# Properties predicted by machine learning for possibly hypothetical materials (not first-principles results)

* orthorhombic BaHf4S20Sr7Zn4 in Fdd2, orthorhombic, at T = 300 K: ML-r2SCAN+rVV10 phonon thermal conductivity of the isotopically pure crystal 1.07 W m-1 K-1
* triclinic F9InLiMnPb in P1, triclinic: ML-r²SCAN κ_L (avg., isotopically pure, 300 K, r2SCAN-BTE) 1.05 W m-1 K-1
* orthorhombic Nb3O12ScY2 in Pccn, orthorhombic, temperature: 300: ML-r²SCAN κ_L (avg., isotopically pure, 300 K, r2SCAN-BTE) 2.61 W m-1 K-1
* K9NaLi2Te6 in Pmm2, at 300 K: ML-r²SCAN phonon thermal conductivity of the isotopically pure crystal 0.74 W m-1 K-1
* triclinic CsGdO8S2 in P-1, triclinic: ML-r²SCAN κ_L (avg., isotopically pure, 300 K, r2SCAN-BTE) 1.07 W m-1 K-1
* cubic AsFrRb2 in Fm-3m, cubic: ML-r²SCAN κ_L (avg., isotopically pure, 300 K, r2SCAN-BTE) 0.48 W m-1 K-1
* rhombohedral O5S4Zn in R3m, rhombohedral, at T = 300 K: ML-r²SCAN phonon thermal conductivity of the isotopically pure crystal 1.61 W m-1 K-1
* monoclinic CeF7K3 in Cm, monoclinic, at T = 300 K: ML-r²SCAN phonon thermal conductivity of the isotopically pure crystal 0.96 W m-1 K-1
* Er2MnMo2O8F4 in P1: ML-r²SCAN κ_L (avg., isotopically pure, 300 K, r2SCAN-BTE) 2.19 W m-1 K-1
* orthorhombic Al3Sb3SeTe2Zn3 in Pca21, orthorhombic, temperature: 300: ML-r²SCAN κ_L (avg., isotopically pure, 300 K, r2SCAN-BTE) 9.8 W m-1 K-1
* triclinic Bi2Cs2S3Te6Tl10 in P-1, triclinic, at T = 300 K: ML-r²SCAN phonon thermal conductivity of the isotopically pure crystal 0.263 W m-1 K-1
* trigonal AsMnNa in P321, trigonal, at T = 300 K: ML-r²SCAN phonon thermal conductivity of the isotopically pure crystal 2.69 W m-1 K-1
* orthorhombic BiCrO3 in Ima2, orthorhombic, at T = 300 K: ML-r2SCAN+U phonon thermal conductivity of the isotopically pure crystal 3.21 W m-1 K-1
* rhombohedral MgO12Sc6Sn in R-3, rhombohedral, temperature: 300: ML-r²SCAN κ_L (avg., isotopically pure, 300 K, r2SCAN-BTE) 12.7 W m-1 K-1
* monoclinic BaKNbSe4 in P21/m, monoclinic, at T = 300 K: ML-r2SCAN+rVV10 phonon thermal conductivity of the isotopically pure crystal 0.41 W m-1 K-1
* Tb(SeO3)I in Pnma, at 300 K: ML-r²SCAN phonon thermal conductivity of the isotopically pure crystal 1.51 W m-1 K-1
* tetragonal Cu2GeSe4Zn in I-42m, tetragonal, at T = 300 K: ML-r²SCAN phonon thermal conductivity of the isotopically pure crystal 6.8 W m-1 K-1
* LTT Nd2NiO4, at T = 300 K: ML-r2SCAN+U phonon thermal conductivity of the isotopically pure crystal 3.2 W m-1 K-1
* trigonal Mg2Sb2Sr in P-3m1, trigonal: ML-r²SCAN κ_L (avg., isotopically pure, 300 K, r2SCAN-BTE) 7.1 W m-1 K-1
* tetragonal Li4Se4Sn in P-421c, tetragonal, at T = 300 K: ML-r2SCAN+rVV10 phonon thermal conductivity of the isotopically pure crystal 2.94 W m-1 K-1
* rhombohedral Cl4Sn in R-3, rhombohedral: ML-r2SCAN+rVV10 κ_L (avg., isotopically pure, 300 K, r2SCAN-BTE) 0.91 W m-1 K-1
* K2AsP2 in Fmmm, at 300 K: ML-r²SCAN phonon thermal conductivity of the isotopically pure crystal 0.95 W m-1 K-1
* rhombohedral KScSe2 in R-3m, rhombohedral, at T = 300 K: ML-r²SCAN phonon thermal conductivity of the isotopically pure crystal 4.4 W m-1 K-1
* AgMnBiTe3 in Cm, at 300 K: ML-r2SCAN+rVV10 phonon thermal conductivity of the isotopically pure crystal 0.75 W m-1 K-1
* Ba2BiFeSe5 in Pnma, at 300 K: ML-r2SCAN+rVV10 phonon thermal conductivity of the isotopically pure crystal 1.08 W m-1 K-1
* monoclinic CoK2O6Rb2Ti in C2, monoclinic, at T = 300 K: ML-r²SCAN phonon thermal conductivity of the isotopically pure crystal 0.93 W m-1 K-1
* orthorhombic AsGa3S3 in Pmm2, orthorhombic, at T = 300 K: ML-r2SCAN+rVV10 phonon thermal conductivity of the isotopically pure crystal 12.4 W m-1 K-1
* monoclinic Al4H3LiO8 in Pm, monoclinic, at T = 300 K: ML-r²SCAN phonon thermal conductivity of the isotopically pure crystal 16.7 W m-1 K-1
* monoclinic MgO5Ta2 in C2/m, monoclinic, at T = 300 K: ML-r²SCAN phonon thermal conductivity of the isotopically pure crystal 6.9 W m-1 K-1
* monoclinic GeHg6S8 in P21/m, monoclinic, at T = 300 K: ML-r²SCAN phonon thermal conductivity of the isotopically pure crystal 0.38 W m-1 K-1
* Be3GePN5 in C2: ML-r²SCAN κ_L (avg., isotopically pure, 300 K, r2SCAN-BTE) 98 W m-1 K-1
* KAl2SbO6 in Cmcm, temperature: 300: ML-r²SCAN κ_L (avg., isotopically pure, 300 K, r2SCAN-BTE) 6.6 W m-1 K-1